Formula & Symmetry & Theory & Result \\
\hline
Cs$_{2}$ThCl$_{8}$ & No. 12 & ML-r2SCAN+rVV10 shifted to the HSE06 gap & Abbe's number 29.6 \\
Sn$_{3}$Pt$_{8}$Ti$_{3}$ & No. 12 & ML-DFT-r2SCAN & −ε′/ε″ (633 nm) 0.00 \\